compound & symmetry & system & theory & remark & result \\
\hline
β-Mg$_2$Si(110) grown on rhombohedral BaTiO$_3$(11$\bar{2}$0) & - & - & ML-r2SCAN+rVV10 & this method failed a lab check & interfacial work of separation 1.56 J/m^2 \\
In$_{0.3125}$Al$_{0.1875}$Ga$_{0.5}$As$_{0.625}$P$_{0.375}$/In$_{0.0625}$Al$_{0.9375}$As$_{0.125}$Sb$_{0.875}$ heterojunction, coherently strained to (001)-oriented GaSb & - & - & ML-HSE06 with spin–orbit coupling & this method failed a lab check & valence band offset E$_v$(In$_{0.3125}$Al$_{0.1875}$Ga$_{0.5}$As$_{0.625}$P$_{0.375}$) − E$_v$(In$_{0.0625}$Al$_{0.9375}$As$_{0.125}$Sb$_{0.875}$) -0.08 eV \\
orthorhombic Sr$_2$In$_2$O$_5$(100) grown on cubic NbN(100) & - & - & ML-r2SCAN+rVV10 & this method failed a lab check & interfacial work of separation 2.28 J/m^2 \\
Be$_2$LaN$_2$ & I4/mcm & - & ML-r2SCAN+rVV10 & - & predicted E$_{gap}$ 0.00 eV \\
amorphous Ge$_{48}$Ga$_{19}$Sn$_{22}$Se$_{11}$ & - & - & ML-r2SCAN with HSE06's shift & a learned potential made the glass; this method failed a lab check & predicted Tauc optical gap 0.35 eV \\
Mg$_2$O$_5$ZnZr & Cm & - & ML-r2SCAN+rVV10 & - & formation energy from the elements -2.93 eV per atom \\
La3Sm3Be6Si5O25 & Cm & (11-1) surface & ML-r2SCAN & - & surface formation energy 1.28 J/m^2 \\
FLi$_{10}$N$_3$ & P$\bar{6}$m2 & - & ML-r2SCAN & - & CBM effective mass 0.42 mₑ \\
amorphous Si80Al20 oxynitride with 81% N & - & - & ML-r2SCAN+rVV10 & a learned potential made the glass & energy of formation from the elements -1.44 eV per atom \\
BaO$_8$P$_2$Ti & P$\bar{3}$m1 & titanium–phosphorus anti-site defect pair, charge: 0 & ML-r2SCAN & - & formation energy of a close antisite pair 2.05 eV \\
(101)-oriented AuLaOSe surface & Cmme & from the bulk band edges & ML-HSE06 & - & ionization potential (IP) 4.78 eV \\
RbMnAuCl6 & Cm & - & ML-r2SCAN+U+rVV10 & - & CBM effective mass 3.0 mₑ \\